Estimates for ideal, clean interfaces

{"compound": "Pm-3m YPt3(100) on P6/mmm TaB2(10-11)", "method": "ML-estimated r2SCAN+rVV10", "work of separation [J/m²]": 3.93}
{"compound": "Nb21S8(110) grown on Ta(110)", "method": "ML-estimated r2SCAN+rVV10", "work of separation [J/m²]": 4.31}